Approximate values from a learned model for real and hypothetical materials:

Compound  Symmetry  Method  12 component of the elastic stiffness tensor in Voigt notation [GPa]
Sc$_{2}$Rh$_{5}$As$_{2}$  #123  ML-r2SCAN  118
Ti$_{4}$FeIn$_{3}$  #123  ML-r2SCAN  53
Sr$_{3}$Ni$_{4}$Si$_{2}$  #12  ML-r2SCAN  46
La$_{3}$CuRh$_{6}$  #10  ML-r2SCAN  110
Sr$_{8}$Si$_{4}$Te$_{9}$O$_{31}$  #123  ML-r2SCAN  37
AgV$_{3}$S$_{4}$  #2  ML-r2SCAN  43
SrW$_{12}$N$_{2}$  #74  ML-r2SCAN  157
apatite-type SVAP  -  ML-r2SCAN  47
Rh$_{2}$TiIn  #123  ML-r2SCAN  147
ScNbB$_{3}$  #63  ML-r2SCAN  101
Nb7Au  R-3m  ML-r2SCAN  148
Y$_{2}$NiSn$_{6}$  #65  ML-r2SCAN  39
WTi$_{22}$  #227  ML-r2SCAN  94
ScHf$_{3}$V$_{4}$  #47  ML-r2SCAN  63
CaAu$_{2}$Al  #62  ML-r2SCAN  63
Sc$_{2}$NiAs$_{2}$  #186  ML-r2SCAN  84